formula, symmetry, theory, maximum phonon frequency [cm⁻¹]
Ba2Cu3O5, Cmmm, ML-r2SCAN meta-GGA, 597
ScNbCo2Sb2, Pmn21, ML-r2SCAN meta-GGA, 317
Ca2InAlS5, P212121, ML-r2SCAN+rVV10, 518
Ba2O2, Immm, ML-r2SCAN meta-GGA, 421
Ca5Zn5S2O8, Immm, ML-r2SCAN+rVV10, 660
CdZn2SiAs2S2, P-4m2, ML-r2SCAN meta-GGA, 476
TlGdTe2, R-3m, ML-r2SCAN+rVV10, 156
FeSb2S4, C2/m, ML-r2SCAN+rVV10, 338